Estimates from a network trained on simulations for known or invented materials (not calculations).

We ran ML-r²SCAN with HSE06 band edges on ScGa2 on Si(111), with segregated Se (remark: this method failed a lab check) and found that its electron barrier is 0.29 eV.

When an AuCu contact on GaAs(110) is calculated with ML-r²SCAN with HSE06 band edges (remark: this method failed a lab check), the electron barrier is 0.78 eV.